Estimates from a network trained on simulations for possibly hypothetical materials:

Compound	Method	Remark	Work of separation W$_{sep}$ [J m-2]
Al3Sc(111) on NaTaO3(010) (orthorhombic perovskite structure)	ML-r2SCAN+rVV10	this method failed a lab check	0.71
NiAl(110) on WSi2(001) (molybdenum disilicide structure)	ML-r2SCAN+rVV10	this method failed a lab check	3.15
Au(111) on ZrSi(210) (FeB structure)	ML-r2SCAN+rVV10	this method failed a lab check	2.57
Ni(001) bonded to LaInO$_{3}$(001) (orthorhombic perovskite structure)	ML-r2SCAN+rVV10	this method failed a lab check	2.14